{"compound": "cubic Au", "space_group": "Fm-3m, #225", "system": "Si in dilute solid solution", "method": "ML-r²SCAN", "heat of solution from its element [eV]": 0.98}
{"compound": "orthorhombic V6Fe12Ga5Ge(100) surface", "space_group": "Cmmm, #65", "method": "ML-r²SCAN", "work function [eV]": 4.66}